Estimates from a network trained on simulations for materials that may not exist (not calculations)

| Compound | Space group | Functional | Static dielectric constant κ |
|---|---|---|---|
| MnSnO₄ | Cmmm, No. 65 | ML-r²SCAN+U and HSE06 | 15.3 |
| NiAsS4 | P-1 | ML-r²SCAN+rVV10 and PBEsol+U | 9.0 |
| GaGe₄V₂₀S₄₀ | I4̄, No. 82 | ML-r²SCANh | 14.1 |
| ZrSnSiO₆ | P2/c, No. 13 | ML-r²SCANh | 15.3 |
| Ba₃SnS₄ | Pm3̄m, No. 221 | ML-r²SCAN and r²SCAN+rVV10 | 66 |
| Er2Sc2In2Te9 | P1 | ML-r²SCAN and r²SCAN+rVV10 | 16.6 |
| CsLuBeSe₃ | Cmcm, No. 63 | ML-r²SCAN and r²SCAN+rVV10 | 10.1 |
| La2Sn2SeO9 | Pnma | ML-r²SCAN and r²SCAN+rVV10 | 15.7 |
| BaCaAs₂ | P6̄m2, No. 187 | ML-r²SCAN and r²SCAN+rVV10 | 12.4 |
| Y₂CrO₆ | C2/c, No. 15 | ML-DFT (r2SCAN) | 15.8 |
| Sr₂Fe₃Sb(PO₄)₆ | R3, No. 146 | ML-r²SCAN+U, with HSE06's ε∞ | 10.6 |
| ScCu3Fe4O12 | C2/m | ML-r²SCAN+U and HSE06 | 26.3 |
| Mg₇Mn₃V₃O₁₃ | R3, No. 146 | ML-r²SCAN and HSE06 | 12.4 |
| La₂MnTe₄ | C2/m, No. 12 | ML-r²SCAN and r²SCAN+rVV10 | 19.6 |
| TiIn₃Si₂P₃S₃ | P2₁/c, No. 14 | ML-r²SCAN and r²SCAN+rVV10 | 31.1 |
| CaZn₃Si₄P₈ | Cc, No. 9 | ML-HSEsol | 12.5 |
| NiSc₂O₄ | P1̄, No. 2 | ML-r²SCAN+U | 14.8 |
| MoB2O6 | P-1 | ML-DFT (r2SCAN) | 7.9 |
| NdEr₃S₆ | P2₁/m, No. 11 | ML-DFT (r2SCAN) | 15.4 |
| MgCdGe₂Sb₄ | P4₃32, No. 212 | ML-DFT (r2SCAN) | 17.9 |
| CdBe₃Te₄ | P4̄3m, No. 215 | ML-DFT (r2SCAN) | 9.1 |
| La₂CuTiSe₅ | Cmc2₁, No. 36 | ML-r²SCAN+U and HSE06 | 21.0 |
| V₂Te₂O₁₁ | P1̄, No. 2 | ML-DFT (r2SCAN) | 25.5 |
| Mg4Te3S | Pmm2 | ML-r²SCAN and r²SCAN+rVV10 | 7.4 |